Estimates for ideal, clean interfaces

## Ibam Ba2ZnAs2(110) on Immm LiC(101)
estimated r²SCAN+rVV10 results
work of separation (WoS): 0.7 J/m²

## orthorhombic CrB<sub>4</sub>(101) grown on tetragonal ZrSiSe(001)
estimated r²SCAN+rVV10 results
work of separation (WoS): 0.8 J/m²